Estimated by a model fitted to DFT

compound & space group & system & functional & remark & result \\
\hline
InP & - & migration of the Mo interstitial, charge state +2 & ML-estimated r2SCAN & - & migration barrier 1.27 eV \\
polar orthorhombic HfO₂ & Pca2₁ & Cu_Hf–S_O & ML-HSE06 & - & binding energy of the complex for (Cu_Hf-S_O)³⁺ formed from Cu_Hf⁻ + S_O⁴⁺ (positive means attraction) 4.32 eV \\
beta-Ga2O3 & C2/m & Si on Ga's site next to interstitial N & ML-estimated HSE06 & - & binding energy of the complex for EF at the CBM (positive means attraction) 0.71 eV \\
4H-SiC & P6₃mc & Cl_Si–Nᵢ & ML-HSE06 & - & binding energy of the complex for (Cl_Si-Nᵢ)²⁻ formed from Cl_Si⁻ + Nᵢ⁻ (positive means attraction) 1.72 eV \\
alpha-Al2O3 & R-3c & Cl on O's site next to Li on Al's site & ML-HSE06 & shallow levels aren't counted & (0/+) charge transition level below the CBM 6.85 eV \\
GaAs & - & La_Ga–Hᵢ & surrogate HSE06 & - & binding energy of the complex for (La_Ga-Hᵢ)⁻ formed from La_Ga⁰ + Hᵢ⁻ (positive means attraction) 0.29 eV \\
AlN & - & C_N–Cᵢ & ML-estimated HSE06 & - & binding energy of the complex for (C_N-Cᵢ)⁻ formed from C_N⁻ + Cᵢ⁰ (positive means attraction) 1.37 eV \\
GaN & - & Cᵢ–Niᵢ & ML-HSE06 & - & binding energy of the complex for (Cᵢ-Niᵢ)⁻ formed from Cᵢ⁻ + Niᵢ⁰ (positive means attraction) 1.06 eV \\